Approximate values from a learned model (not calculations)

| compound | space group | functional | valence spin splitting coefficient α [eV Å] |
|---|---|---|---|
| BiLiS$_4$Si | P2 | ML-r2SCAN with spin–orbit coupling | 0.1258 |
| Li$_2$PbS$_2$Se$_2$Sn | C2 | ML-r2SCAN with spin–orbit coupling | 0.2504 |
| C$_8$H$_{12}$ScGaIAs$_4$S$_2$ | C2/m | ML-r2SCAN with spin–orbit coupling | 0.0000 |
| BrHg$_3$ISe$_2$ | C2/m | ML-r2SCAN with spin–orbit coupling | 0.0000 |
| GaLa$_3$Te$_6$ | Cmc2$_1$ | ML-r2SCAN with spin–orbit coupling | 0.1045 |
| Li2TlBiBr6 | R3 | ML-r2SCAN with spin–orbit coupling | 0.2294 |
| Cl$_2$O$_2$Pd | Pna2$_1$ | ML-r2SCAN with spin–orbit coupling | 0.0733 |
| KSrScSi2O7 | P21/c | ML-r2SCAN with spin–orbit coupling | 0.0000 |
| B$_3$Gd$_2$O$_9$Y | P1 | ML-r2SCAN with spin–orbit coupling | 0.0602 |
| Al$_2$CaO$_6$Se$_2$ | C2/m | ML-r2SCAN with spin–orbit coupling | 0.0000 |
| CsGe$_8$H | P2/m | ML-r2SCAN with spin–orbit coupling | 0.0000 |
| F$_5$H$_4$Na | I4$_1$/a | ML-r2SCAN with spin–orbit coupling | 0.0000 |
| Hf$_2$MgRb$_2$S$_6$ | P1 | ML-r2SCAN with spin–orbit coupling | 0.0652 |
| Cd$_2$MgP$_2$Se$_8$ | P$\bar{1}$ | ML-r2SCAN with spin–orbit coupling | 0.0000 |
| CsCd(NO2)3 | R3 | ML-r2SCAN with spin–orbit coupling | 0.0806 |
| Ca2WO5 | C2/c | ML-r2SCAN with spin–orbit coupling | 0.0000 |